ordered Mg<sub>0.5</sub>Hg<sub>0.5</sub>NiSe<sub>2</sub> (I-42m, #121), H interstitial by an ML model of the study of a defect (r2SCAN+rVV10, against HSE06's band edges) (remark: further charges may be stable) -> defect's formation energy in mid-gap, under the growth that favours it 1.31 eV
Ca8AlBiI10 (P21/c) by ML-r2SCAN+rVV10 -> electron effective mass 0.66 m_e
Ba3Gd4O9 (R3), (02-27) surface by ML-r2SCAN -> surface energy 0.94 J/m2
Rb2LaScTe4 (Pm) by ML-r2SCAN+rVV10, quasi-harmonic to first order -> mean linear thermal expansion at 300 K by r2SCAN 16.3 10⁻⁶/K
Cd3Al on amorphous ZrO2 by ML-r2SCAN (remark: a learned potential made the glass) -> unrelaxed work of separation 1.05 J/m²
CsNaAmNbO<sub>5</sub> (P4/nmm, #129) by ML-r2SCAN -> formation energy -2.76 eV/atom
stack of two SbRu<sub>3</sub> monolayers by ML-r2SCAN+rVV10 (remark: this method failed a lab check) -> work of separation 0.454 J/m²
Sr<sub>2</sub>SnO(AsO<sub>4</sub>)<sub>2</sub> (C2/c, #15) by ML-r2SCAN -> hole mass 5.1 m_e